# Learned estimates of DFT results (not simulated directly)

crystal & space group & method & effective mass of electrons [m0] \\
\hline
Ca$_{6}$N$_{3}$I$_{2}$Br & P-3m1 & ML-r²SCAN & 0.6 \\
ordered Br$_{0.5}$Cl$_{0.5}$O$_{3}$ & C2/c & ML-r²SCAN+rVV10 & 2.3 \\
KTl4InHBr7 & P3 & ML-r²SCAN+rVV10 & 0.8 \\
K$_{6}$GaAs$_{3}$ & P2$_{1}$/m & ML-r²SCAN+rVV10 & 0.22 \\
CuMg$_{31}$O$_{32}$ & P4/mmm & ML-r²SCAN+U & 14 \\
Co5Ti3O12 & P1 & ML-r²SCAN+U & 10 \\
Cu$_{3}$TaTe$_{3}$S & R3m & ML-r²SCAN & 1.1 \\
CdHfTi2O6 & C2/c & ML-r²SCAN+U & 3 \\
Hg5Zn7S12 & I-4 & ML-r²SCAN+rVV10 & 0.15 \\
RbNpSbO6 & Imma & ML-r²SCAN & 1.4 \\
Ba3Cu4Sn9Ge2S18 & Pm & ML-r²SCAN & 0.6 \\
aluminium selenate (Al$_{2}$(SeO$_{4}$)$_{3}$) & R-3 & ML-r²SCAN & 0.6 \\
C$_{2}$H$_{6}$SeSCl$_{2}$ & Cm & ML-r²SCAN+rVV10 & 1.4 \\
GaAlTa2O8 & I-4 & ML-r²SCAN & 1.9 \\
RbNpSe$_{2}$ & P6$_{3}$/mmc & ML-r²SCAN+rVV10 & 0.5 \\
LiVO$_{2}$(OH)$_{2}$ & C2 & ML-r²SCAN+rVV10 & 6 \\
SrPr$_{2}$Lu$_{2}$Be$_{3}$W$_{3}$O$_{16}$ & P2$_{1}$ & ML-r²SCAN & 7 \\
GaAsSe$_{4}$ & C2/c & ML-r²SCAN+rVV10 & 0.7 \\
KB$_{4}$C$_{2}$N$_{3}$ & Cmcm & ML-r²SCAN & 0.6 \\
Cu$_{2}$Ge(AsO$_{4}$)$_{2}$(OH)$_{2}$·4H$_{2}$O & P2$_{1}$/c & ML-r²SCAN & 25 \\
HgZrO$_{3}$ & C2/c & ML-r²SCAN & 0.7 \\
TlAgGe$_{2}$Cl$_{6}$ & R3 & ML-r²SCAN+rVV10 & 1.3 \\
BeZnTe2 & R3m & ML-r²SCAN+rVV10 & 0.4 \\
InGaAl2O6 & C2/c, No. 15 & ML-r²SCAN & 0.4 \\